At the ML-r²SCAN+rVV10 level, a Hf(0001)/In₂O₃(110) (bixbyite structure) stack (remark: this method failed a lab check) shows a W_sep of 3.97 J m-2.
According to ML-r²SCAN+rVV10, a Tl(0001)/PtCoO₂(01−12) (delafossite structure) stack (remark: this method failed a lab check) has a W_sep of 1.43 J m-2.
At the ML-r²SCAN+rVV10 level, a TiN(001)/BN(0001) (layered boron nitride structure) stack (remark: this method failed a lab check) shows a W_sep of 0.42 J m-2.
According to ML-r²SCAN+rVV10, a TiAl(101)/CoSi₂(111) (fluorite structure) stack (remark: this method failed a lab check) has a W_sep of 3.55 J m-2.
At the ML-r²SCAN+rVV10 level, Rh(001) on Hf-ended SrHfO3(010) (orthorhombic perovskite structure) (remark: this method failed a lab check) shows a W_sep of 1.77 J m-2.
According to ML-r²SCAN+rVV10, a CuPd(110)/MgTiO₃(10−14) (ilmenite structure) stack (remark: this method failed a lab check) has a W_sep of 1.07 J m-2.
At the ML-r²SCAN+rVV10 level, a Cd(0001)/TiSi₂(010) (C54 structure) stack (remark: this method failed a lab check) shows a W_sep of 1.40 J m-2.
According to ML-r²SCAN+rVV10, a TiAl(101)/TaSi₂(0001) (C40 structure) stack (remark: this method failed a lab check) has a W_sep of 4.12 J m-2.
At the ML-r²SCAN+rVV10 level, Li(110) on Si-ended V3Si(111) (A15 structure) (remark: this method failed a lab check) shows a W_sep of 2.02 J m-2.
At the ML-r²SCAN+rVV10 level, a V(110)/Nb₂O₅(111) (B-type pentoxide structure) stack (remark: this method failed a lab check) shows a W_sep of 3.24 J m-2.
At the ML-r²SCAN+rVV10 level, a Cu(001)/MoB₂(10−14) (rhombohedral MoB₂ structure) stack (remark: this method failed a lab check) shows a W_sep of 3.32 J m-2.
According to ML-r²SCAN+rVV10, Cu3Au(111) on BeAl2O4(101) (olivine structure) (remark: this method failed a lab check) has a W_sep of 1.07 J m-2.
At the ML-r²SCAN+rVV10 level, an Ag(001)/Si-terminated RuSi(111) (caesium chloride structure) stack (remark: this method failed a lab check) shows a W_sep of 2.21 J m-2.
At the ML-r²SCAN+rVV10 level, Tl(0001) on BeAl2O4(101) (olivine structure) (remark: this method failed a lab check) shows a W_sep of 0.58 J m-2.
At the ML-r²SCAN+rVV10 level, a Tl(0001)/YF₃(010) (β-YF3 structure) stack (remark: this method failed a lab check) shows a W_sep of 0.28 J m-2.
According to ML-r²SCAN+rVV10, a Sr(111)/MoN(10−11) (δ-MoN structure) stack (remark: this method failed a lab check) has a W_sep of 2.14 J m-2.
At the ML-r²SCAN+rVV10 level, a Ti(0001)/HfC(001) (rock salt structure) stack (remark: this method failed a lab check) shows a W_sep of 3.50 J m-2.
At the ML-r²SCAN+rVV10 level, a Cd(0001)/OsO₂(101) (rutile structure) stack (remark: this method failed a lab check) shows a W_sep of 1.25 J m-2.
At the ML-r²SCAN+rVV10 level, an Au(001)/LaInO₃(001) (orthorhombic perovskite structure) stack (remark: this method failed a lab check) shows a W_sep of 1.08 J m-2.
At the ML-r²SCAN+rVV10 level, a La(001)/CaMoO₄(112) (scheelite structure) stack (remark: this method failed a lab check) shows a W_sep of 2.21 J m-2.
At the ML-r²SCAN+rVV10 level, a Pd(111)/Ta₂C(0001) (anti-CdI2 structure) stack (remark: this method failed a lab check) shows a W_sep of 5.62 J m-2.
According to ML-r²SCAN+rVV10, Sr(111) on LiF(001) (rock salt structure) (remark: this method failed a lab check) has a W_sep of 0.19 J m-2.
At the ML-r²SCAN+rVV10 level, a V(110)/Li₂O(110) (antifluorite structure) stack (remark: this method failed a lab check) shows a W_sep of 1.91 J m-2.
At the ML-r²SCAN+rVV10 level, a NiAl(110)/V-terminated V₃Si(001) (A15 structure) stack (remark: this method failed a lab check) shows a W_sep of 3.57 J m-2.